{"formula": "SrIn2NpBr8", "sg": "P2/m", "xc": "ML-r2SCAN+SOC", "spin-splitting parameter α of the conduction band [eV Å]": 0.000}
{"formula": "Nb2 Ni1 Y1", "sg": "R3̄m", "xc": "ML-r2SCAN", "d ln μ/d ln V of the magnetic moment μ": 4.6}
{"formula": "Al2 Ni3 S4 Sn1", "sg": "P6₃/mmc", "xc": "ML-r2SCAN+rVV10", "highest magnetic moment on any atom [μ_B]": 0.6}
{"formula": "Cl8 K5 Ni1", "sg": "Cmmm", "xc": "ML-r2SCAN+U+rVV10", "m*_DOS,h [m_e]": 7}